Q: What does ML-r2SCAN+rVV10 give for a K₃Sb(0001) [P6₃/mmc]/SrZrO₃(100) [Pm-3m] stack (remark: this method failed a lab check)?
A: The work of separation is 0.80 J/m².

Task: estimate the ML-r2SCAN result for Cu6Ni2Ag10SbRh [P4mm].
Answer: plasma frequency 4.97 eV